| compound | symmetry | system | theory | result |
|---|---|---|---|---|
| cubic SnTe(100)/orthorhombic Ca₂SiO₄(100) heterostructure | - | - | ML-r2SCAN+rVV10 with HSE06 band edges | Ec(film) - Ec(substrate) -2.36 eV |
| AuGaCr4S8 | F-43m | at 300 K | ML-r2SCAN | phonon frequency below which 50% of the heat is carried 69.9 1/cm |